Estimates, from a fitted model

For each compound: ML-estimated energy of formation [eV/atom]; ML-estimated atomic volume [Å³]
Y2.99Th0.01Fe5O12 -2.59 11.85
U0.81Hf2.19O6 -3.78 12.28
U2GeH4O10 -2.24 12.77
Pu5Fe3 (I4/mcm, No. 140) -0.08 19.47
U2SiH4Se10 -0.68 23.3
ThIn2 (Cmcm, No. 63) -0.42 27.0
NpH4O5 -1.74 10.75
K2ThCl6 -2.44 29.3